Estimates, from a fitted model

Columns: ML-estimated band gap [electronvolts]; ML-estimated thermal conductivity [W/m·K]; ML-estimated volume per atom [Å³]; ML-estimated fusion temperature [K]
Ti<sub>0.05</sub>Te<sub>0.95</sub>O<sub>2</sub>: 3.32, 1.82, 14.75, 970
La<sub>0.8</sub>Eu<sub>1.2</sub>Ge<sub>2</sub>Se<sub>2</sub>O<sub>3</sub>: 1.43, 1.53, 19.74, 1400
Dy<sub>2</sub>MnO<sub>4</sub>: 3.48, 3.52, 13.89, 2200
TlSiSe<sub>2</sub>: 1.81, 1.00, 27.6, 850
Zn0.99Mg0.01Se: 2.71, 10.9, 22.8, 1700
Na<sub>2</sub>CdSnTe<sub>4</sub>: 1.11, 0.57, 31.3, 940
KTa<sub>0.15</sub>Nb<sub>2.85</sub>Te<sub>2</sub>O<sub>12</sub>: 3.53, 1.37, 14.89, 1300
GaO8Zr4: 4.37, 2.99, 12.13, 2200
BiMnTe: 0.45, 1.54, 28.4, 990
Ga3RbS5: 3.55, 1.54, 24.7, 1200
MgRu<sub>2</sub>MoO<sub>7</sub>: 0.99, 4.02, 11.87, 1500
K<sub>12</sub>Te<sub>16</sub>Ga<sub>3</sub>As (Amm2): 1.10, 0.64, 37.2, 840
KEuMo<sub>2</sub>O<sub>8</sub>: 3.31, 2.82, 15.12, 1400
AlS: 2.64, 11.6, 20.9, 1400
NiSiN<sub>2</sub>: 2.23, 25.4, 9.63, 1800
Cs<sub>3</sub>PSeS<sub>3</sub>: 3.17, 0.52, 35.0, 940
Cu<sub>3</sub>NbS<sub>2.82</sub>Se<sub>1.18</sub>: 2.35, 2.91, 20.8, 1400
AgInSiS<sub>4</sub>: 2.89, 0.84, 22.7, 1200
ZrMnO3: 3.77, 3.90, 11.99, 2000
BaZnSnSe<sub>4</sub>: 2.28, 0.85, 30.2, 1300
Na<sub>1.6</sub>K<sub>0.4</sub>In<sub>2</sub>GeSe<sub>6</sub>: 2.42, 0.84, 29.0, 890
LiMg<sub>0.9</sub>Zn<sub>0.1</sub>P: 2.25, 5.4, 17.98, 1500
GeGa<sub>3</sub>SbTe<sub>7</sub>: 0.86, 0.73, 30.9, 850
RbAs<sub>0.85</sub>Pt<sub>0.15</sub>: 0.82, 0.66, 35.2, 960
Lu<sub>2</sub>ZnS<sub>4</sub>: 2.75, 3.17, 22.7, 1800
Zn(SmSe2)2: 1.87, 1.43, 26.4, 1600
CaCd0.1Zn1.9Sb2: 0.27, 2.10, 25.6, 1200
LaH2Br: 3.33, 3.51, 17.98, 1200
YbTlGeO<sub>4</sub>: 3.55, 2.57, 15.16, 1600
CdIn<sub>1.7</sub>As<sub>0.3</sub>Se<sub>4</sub>: 1.68, 1.14, 27.7, 1100
Cs<sub>2</sub>CdGeO<sub>4</sub>: 3.84, 1.40, 19.68, 1400
Ga<sub>0.6</sub>In<sub>0.4</sub>Se: 1.44, 1.68, 25.6, 1000